ML-r2SCAN+rVV10 with HSE06 band edges predicts that CuPd (110) bonded to CeO₂ (111) (fluorite type) has a ΦBn of 0.86 eV.
ML-r2SCAN+rVV10 with HSE06 band edges predicts that Pt(001) on TeO2(100) (paratellurite structure) has a ΦBn of 2.31 eV.
ML-r2SCAN+rVV10 with HSE06 band edges predicts that Mo(110) on LaPO4(010) (monazite structure) has a ΦBn of 3.05 eV.
ML-r2SCAN+rVV10 with HSE06 band edges predicts that Rh (001) bonded to Al₂O₃ (011̄2) (corundum structure) has a ΦBn of 4.49 eV.
ML-r2SCAN+rVV10 with HSE06 band edges gives Os (0001) bonded to Mg-terminated KMgF₃ (001) (cubic perovskite type) a ΦBn of 5.12 eV.
ML-r2SCAN+rVV10 with HSE06 band edges gives Ti (0001) bonded to Si₃N₄ (0001) (α-silicon nitride structure) a ΦBn of 3.42 eV.
ML-r2SCAN+rVV10 with HSE06 band edges gives Hf(0001) on Li2O(111) (antifluorite structure) a ΦBn of 4.21 eV.
ML-r2SCAN+rVV10 with HSE06 band edges predicts that TiAl (101) bonded to B₂O₃ (011̄1) (trigonal boria type) has a ΦBn of 3.05 eV.